Surrogate-model predictions for real and hypothetical materials (not simulated directly).

[ML-RPBE] MgTi2O5 [Cmcm], (110) surface: adsorption energy of S by RPBE = 0.91 eV
[an ML model of the study of adsorption in HSE06+D4 (starting from r²SCAN's structures)] rhodium aluminide (RhAl) [Pm-3m], (110) surface: adsorption energy of H by HSE06+D4 = -0.62 eV
[ML-RPBE] Na3Ir3S8 [Pc], (010) surface: adsorption energy of H by RPBE = -0.41 eV
[ML-RPBE] SiPd [P4/mmm], (112) surface: adsorption energy of N by RPBE = -0.04 eV
[an ML model of the study of adsorption in HSE06 (starting from r²SCAN's structures)] NiZnGa4 [P4/mcc], (210) surface: adsorption energy of H by HSE06 = -0.02 eV
[ML-RPBE] RhTi2 [P63/mmc], (10-10) surface: adsorption energy of H by RPBE = -0.90 eV
[ML-r2SCAN] Mg3Cu6La [P21/m], (100) surface: adsorption energy of H2O by r2SCAN = -0.83 eV
[ML-r2SCAN] Ti2GaFe8SiNi12 [P-31m], (10-11) surface: adsorption energy of Cl by r2SCAN = -2.19 eV
[ML-RPBE] PtTiGe [P4/nmm], (102) surface: adsorption energy of CO by RPBE = -1.23 eV
[ML-r2SCAN] Sm2MgS4 [Fd-3m], (100) surface: adsorption energy of S by r2SCAN = 0.17 eV
[ML-RPBE] orthorhombic chrome carbide, (001) surface: adsorption energy of O by RPBE = -1.66 eV
[ML-RPBE] ZrZn2 [Fd-3m], (111) surface: adsorption energy of N by RPBE = -1.67 eV